# Learned estimates of DFT results for possibly hypothetical materials (not simulated directly)

Calculations on the GaSb0.9375As0.0625–In0.1875Al0.0625Ga0.75As0.5P0.5 heterointerface (substrate: GaAs(001)) with ML-HSE06+SOC (remark: this method failed a lab check) yield a hole barrier from the first layer into the second of 1.31 eV.

With ML-HSE06+SOC, we obtain for the GaAs–ZnTe0.5S0.5 heterointerface (substrate: GaAs(001)) (remark: this method failed a lab check) a hole barrier from the first layer into the second of 0.37 eV.

Calculations on the AlP0.9375As0.0625–AlAs heterointerface (substrate: AlAs(001)) with ML-HSE06+SOC (remark: this method failed a lab check) yield a hole barrier from the first layer into the second of -0.29 eV.

Calculations on the Cd0.4375Mg0.5625S0.875Te0.125–In0.5Ga0.5As0.1875P0.8125 heterointerface (substrate: InP(001)) with ML-HSE06+SOC (remark: this method failed a lab check) yield a hole barrier from the first layer into the second of -1.03 eV.

With ML-HSE06+SOC, we obtain for the Ga0.0625In0.9375As–MgS0.25Se0.4375Te0.3125 heterointerface (substrate: GaSb(001)) (remark: this method failed a lab check) a hole barrier from the first layer into the second of 1.08 eV.

Calculations on the GaSb–Ga0.625Al0.375Sb heterointerface (substrate: Al0.875Ga0.125Sb(001)) with ML-HSE06+SOC (remark: this method failed a lab check) yield a hole barrier from the first layer into the second of 0.19 eV.

Calculations on the InP–GaP0.125As0.875 heterointerface (substrate: GaAs(110)) with ML-HSE06+SOC (remark: this method failed a lab check) yield a hole barrier from the first layer into the second of -0.17 eV.

Calculations on the In0.1875Al0.75Ga0.0625As0.1875P0.8125–GaAs0.375P0.5625Sb0.0625 heterointerface (substrate: GaAs(001)) with ML-HSE06+SOC (remark: this method failed a lab check) yield a hole barrier from the first layer into the second of -0.66 eV.